The (11-20) surface of trigonal Li3BPtS5 (P-31m) was studied in ML-RPBE, where its CO adsorption energy (RPBE) equals -0.63 eV.
The (111) surface of tetragonal Sr6Ca11Mg21Al15 (P4/mmm) was studied in an ML model of the study of adsorption in HSE06+D4 (starting from r2SCAN's structures), where its energy of adsorption of chlorine from D4-corrected HSE06 equals -2.85 eV.
Within an ML model of the study of adsorption in HSE06+D4 (starting from r2SCAN's structures), the (110) surface of Ta3Pt2C (P4132) is found to have an energy of adsorption of hydrogen from D4-corrected HSE06 of -1.23 eV.
Within an ML model of the study of adsorption in HSE06 (starting from r2SCAN's structures), the (12-1) surface of Sr3CaB8O16 (P-1) is found to have a HSE06-calculated hydrogen adsorption energy ΔE_H of 1.73 eV.
The (31-1) surface of monoclinic CaLa8Co2 (C2/m) was studied in ML-RPBE, where its CO adsorption energy (RPBE) equals -2.10 eV.
The (111) surface of cubic Ir3Cu (Pm-3m) was studied in ML-RPBE, where its energy of oxygen adsorption with the revised Perdew–Burke–Ernzerhof (RPBE) functional equals 0.57 eV.
Within an ML model of the study of adsorption in HSE06+D4 (starting from r2SCAN's structures), the (001) surface of tetragonal YMn2GeSi (I4mm) is found to have a CO adsorption energy (HSE06+D4) of -1.73 eV.
The (021) surface of Pt3P2 (Cmcm) was studied in ML-r²SCAN, where its adsorption energy E_ads of H at the r2SCAN level equals -0.37 eV.
The (11-23) surface of Mo4NH2 (R-3m) was studied in ML-r²SCAN, where its adsorption energy E_ads of S at the r2SCAN level equals -2.92 eV.
The (10-10) surface of hexagonal ZnS (P63mc) was studied in an ML model of the study of adsorption in HSE06+D4 (starting from r2SCAN's structures), where its energy of adsorption of hydrogen from D4-corrected HSE06 equals 1.60 eV.
Within ML-RPBE, the (0001) surface of rhombohedral LiFe6Ge5 (R-3m) is found to have an energy of hydrogen adsorption with the revised Perdew–Burke–Ernzerhof (RPBE) functional of -0.67 eV.
Within ML-r²SCAN, the (10-17) surface of rhombohedral SrNi9P5 (R3m) is found to have an adsorption energy E_ads of N at the r2SCAN level of -0.06 eV.